Surrogate-model predictions

Fm-3m ErSb(100) on Pm-3m Sc3InN(100) was studied in ML-estimated r²SCAN+rVV10, where its work of separation equals 2.51 J/m².